All values below are estimates from a machine-learned model of what the named method would give, not calculations or measurements. Some random noise has been added.

For the binding energy (neutral pair relative to its separate neutral parts, positive if bound) for hafnon, HfSiO4 with the P_Si substitutional defect sitting right next to the V_O defect, the ML-HSE06 value is about 1.27 eV.
In ML-HSE06, the defect-defect binding energy associated with P occupying one O site and the Mn interstitial on neighbouring sites in Al2O3 (R-3c) (remark: all defects neutral) is 4.80 eV.
ML-HSE06 binding energy (drop in energy from two distant neutral defects to one neutral pair) for rock-salt MgO containing P at a site normally held by O and a single Ni interstitial as nearest neighbours: about 5.08 eV.
Next is Mg occupying one B site with the V_N defect as its nearest neighbour in BN (P63/mmc), where ML-HSE06 puts the binding energy (drop in energy from two distant neutral defects to one neutral pair) at 5.9 eV.
Going by ML-HSE06, the pairing energy (isolated neutral defects minus neutral pair, positive if bound) for the nearest-neighbour pair of one P atom in place of a host N atom and Ta substituting for Al in wurtzite AlN should be 0.9 eV.
With ML-HSE06, the pairwise binding energy for one As atom in place of a host Zn atom and the O vacancy side by side in InGaZnO4 (remark: all defects neutral) is 0.57 eV.
For Pd occupying one C site immediately neighbouring a single Cl interstitial in diamond, the ML-HSE06 pair binding strength (energy by which the neutral pair lies below its separate neutral constituents) is 3.18 eV.
We consider AlAs (F-43m) with the F-on-As substitution sitting right next to the Pd_Al substitutional defect, for which the ML-HSE06 binding energy (energy released when two neutral defects form a neutral pair) is 1.2 eV.
ML-HSE06 puts the pair binding energy for the Au_i defect and substitutional P on the Se site on neighbouring sites in ZnSe (F-43m) (remark: all defects neutral) at 1.4 eV.
Next is the nearest-neighbour configuration of the N-on-O substitution and the Sr_Si substitutional defect in ZrSiO4 (I41/amd), where ML-HSE06 puts the neutral-pair binding energy (positive when the pair is more stable than its separate neutral parts) at 1.9 eV.
As for the H_i defect with the Sc-on-Ge substitution as its nearest neighbour in GeO2 (P3121), the neutral-pair binding energy with ML-HSE06 comes out at 4.2 eV.
Here the defect binding energy (pair and separate parts all uncharged, positive means bound) for the Pt_i defect directly beside the Y-on-La substitution in hexagonal La2O3 is given by ML-HSE06 as 1.2 eV.
Applied to the first-neighbour pair formed by one Nb atom in an interstitial position and a vacancy on the Ga sublattice in zinc-blende GaSb, ML-HSE06 gives the defect-pair binding energy (all species neutral, positive for attraction) as 2.0 eV.
In ML-HSE06, the binding energy (energy released when two neutral defects form a neutral pair) associated with Si on the Sb sublattice and the H interstitial side by side in GaSb (F-43m) is about 1.2 eV.
Checked the ML-HSE06 pair dissociation energy (energy needed to split the neutral pair into isolated neutral defects) for Zn substituting for Ga and the Na interstitial side by side in zinc-blende GaSb and got about 1.41 eV.
